Surrogate-model predictions

Formula & System & Functional & Energy gain upon F_i(-1) + H_i(+1) → F_i–H_i(0) [eV] \\
\hline
polar orthorhombic HfO2 & nearest-neighbour pair of one H atom in an interstitial position and interstitial F & ML-estimated HSE06 & 0.56 \\